Estimates, from a fitted model

For each compound: ML-estimated refractive index; ML-estimated band gap [eV]; ML-estimated Debye temperature [K]; ML-estimated thermal conductivity [W/(cm K)]
F3KPb = 1.6 4.77 210 0.0110
Bi5ClO7 = 2.4 2.86 198 0.0100
Ba4CoO8Sb = 2.0 1.67 319 0.0143
HfNCl0.7I0.3 = 2.4 2.73 232 0.0498
In2O8Si2Sr = 1.7 4.64 430 0.0238
Ba3Fe2Si3O12 = 1.8 2.93 425 0.0339
Rb1.44Mn2.09Ti5.91O16 = 2.2 1.98 507 0.0217
F2 = 1.4 6.13 157 0.0233
CsMnO3Rb = 1.9 1.68 234 0.0116
CaAl2H8 = 1.9 4.52 532 0.0500
NaO5PTi = 1.9 3.49 588 0.0323
AgNdO8Se2 = 1.8 3.68 300 0.0139
CdCl11Cs3Fe2 = 1.8 2.29 168 0.0084
Tb2Cu0.98Ag0.02S2O14H12 = 1.6 3.43 388 0.0173
OsNO2F3 = 1.8 2.43 183 0.0141
Au3F12Nd = 1.6 3.26 166 0.0115